Estimates, from a fitted model

Columns: ML-estimated melting point [K]; ML-estimated heat of formation [eV/atom]; ML-estimated polycrystalline shear modulus [GPa]; ML-estimated Young's modulus [GPa]
Al5Ir3 2000, -0.87, 90, 239
Ge3AsH3O6 740, -1.34, 19, 48.7
Mg2Pd 1100, -0.51, 28, 75
LuInO3 (No. 62) 2400, -2.89, 69, 182
SnBr3 (R-3) 380, -0.81, 5.4, 14.0
CrAsPd (No. 62) 1200, -0.35, 39, 106
Li2KSb 1100, -0.64, 16, 37.3
S17Si4 570, -0.48, 7.8, 20.0
Ti5O3 2300, -2.20, 100, 258
Ga9Ho2Ni3 1200, -0.56, 53, 137
LaNb3Ni5Au2 1500, -0.31, 61, 171
Cs2EuTeCl9 690, -1.79, 6.0, 15.6
Rb3Au2 690, -0.27, 5.3, 13.9
PPtAl 1500, -0.79, 62, 160
S0.7Se0.3 390, 0.00, 6.9, 17.8
NSSe (Im-3) 390, 0.41, 7.4, 18.6
CaKCl3 970, -2.60, 12, 30.7
H4IrN2O 670, -0.27, 24, 61
Na3FeI6 640, -1.02, 5.5, 14.3
BaLi2Y2Al4Se11 1300, -1.54, 22, 55
Ba0.2Sr0.8F2 1600, -4.22, 33, 82
Mg3Fe2 1100, 0.03, 37, 94
In6Te7 910, -0.39, 16, 40.3
RhGa2 (No. 225) 1200, -0.57, 61, 163